# Predictions of a model fitted to DFT for possibly hypothetical materials

| Crystal | Space group | System | Method | Remark | Result |
|---|---|---|---|---|---|
| Cs₂InSi₆AsP₄ | C2 | - | ML-r2SCAN+rVV10 | - | mh 1.23 m₀ |
| SrGdO2Cl | Cmcm | - | ML-r²SCAN | without LO-TO splitting | top zone-centre optical mode 556 cm⁻¹ |
| CaI2GaAl | P4/nmm | - | ML-r²SCAN | - | K0 18.4 GPa |
| Mg₃SbP | R3m | (112̄0) facet | ML-r2SCAN+rVV10 | - | ionisation energy 4.49 eV |